Values estimated by a neural network for materials that may not exist (not calculations):

compound & symmetry & theory & result \\
\hline
K$_3$O$_6$Os$_2$Rb & No. 147 & ML-r2SCAN & high-frequency dielectric constant 3.05 \\
CsScW2O8 & C2/m & ML-r2SCAN & high-frequency dielectric constant ε$_∞$ (r2SCAN) 3.36 \\
Bi$_2$GeTe$_5$ & No. 2 & ML-HSE06 & high-frequency dielectric constant 17.9 \\
AgGaPo$_4$Si & No. 82 & ML-r²SCAN and r²SCAN+rVV10 & high-frequency dielectric constant 13.5 \\
Dy2OS2 & Pnma & ML-r²SCANh & high-frequency dielectric constant 5.40 \\
Cd$_3$Mg$_{13}$Ni$_3$O$_{21}$Zn$_2$ & No. 8 & ML-HSE06, on the structure from r²SCAN+U & high-frequency dielectric constant 3.64 \\
BeCuBi4Pt2O12 & C2/m & ML-HSE06 & high-frequency dielectric constant 6.16 \\
B$_3$Ba$_2$Ge$_3$MgN$_3$O$_9$ & No. 146 & ML-HSE06 & high-frequency dielectric constant 3.08 \\